# Neural-network predictions for known or invented materials

C9H12BITe5 (P-1) was studied in ML-r2SCAN+rVV10, where its hole eff. mass equals 1.80 m_0.

Within ML-hybrid DFT (HSE06), the sodium hafnium tin selenide Na6HfSn3Se12 (P-62m) is found to have a high-frequency dielectric constant ε∞ of 5.94.

Cu6TlLa15Li6O33 (I-42d) was studied in ML-DFT (r2SCAN), where its me* equals 6.6 m_0.

Ca and Au on each other's sites in Au-Ca-Cu compound AuCa6Cu (C2/c) (charge: 0) was studied in ML-DFT (r2SCAN), where its antisite pair formation energy (nearby sites) equals 1.66 eV.

Within ML-DFT (r2SCAN), a (010)-oriented surface of ZrY4O4Te4 (C2/m) (from the bulk band edges) is found to have a valence band maximum below the vacuum level of 4.64 eV.

Within ML-r2SCAN with HSE06 band edges, antisite lead on the gadolinium sublattice in lead gadolinium aluminum oxide Pb2GdAl3O8 (Pn-3m) (remark: further charges may be stable) is found to have a charge-state transition level (+1/0) referenced to the VBM of 0.89 eV.

the Ca-V-Pd-Au compound Ca4VPd6Au (I4/mmm) was studied in ML-DFT (r2SCAN), where its bulk resistivity at room temperature equals 25.4 micro-ohm cm.

the La-Ca-Pt-Al compound LaCaPtAl (R3m) was studied in ML-DFT (r2SCAN), where its bulk modulus B equals 36.3 GPa.

Within ML-DFT (r2SCAN), IrCu2Zn2 (C2/c) is found to have a G-modulus of 52 GPa.

Within ML-DFT (r2SCAN), the aluminum vanadium oxide AlVO2 (C2/m) is found to have a bulk modulus B of 185 GPa.

Within ML-r2SCAN+rVV10, Sr2(Se2)(SeH)2 (P1) is found to have a ΔEf of -1.11 eV atom⁻¹.

Within ML-DFT (r2SCAN), Al and Zr on each other's sites in Zr-Al compound ZrAl2 (I41/amd) (charge: 0) is found to have an antisite pair formation energy (nearby sites) of 2.47 eV.

V3Si2WO8 (I222) was studied in ML-r2SCAN+U, where its hole eff. mass equals 7.0 m_0.

the LaSi–4H-SiC (000-1) interface was studied in ML-r2SCAN with HSE06 band edges (remark: this method failed a lab check), where its Schottky barrier height for electrons equals 2.07 eV.

the iron oxide Fe5O6 (I4/mmm) was studied in ML-BEEF-vdW, where its ΔEf equals -1.38 eV atom⁻¹.

a-Ge11As26Sb14Te17Se32 was studied in ML-hybrid DFT (HSE06) (remark: a learned potential made the glass), where its predicted band gap (tail states excluded) equals 1.72 eV.